Estimates from a network trained on simulations for materials that may not exist (not simulated directly).

Calculations on TlAu₃Se₂(0001) surface (P3̄m1) with ML-r²SCAN+rVV10 yield an ionization energy of 4.85 eV.
With ML-r²SCAN, we obtain for C₄H₂P₂OCl₄(100) surface (P4̄2₁m) an ionization energy of 6.41 eV.
Calculations on Na₃LiZn₂H₈(0001) surface (P3̄m1) with ML-r²SCAN+rVV10 yield an ionization energy of 5.25 eV.
Calculations on RbLuHf₂O₆(111̄) surface (C2/c) with ML-r²SCAN+rVV10 yield an ionization energy of 5.51 eV.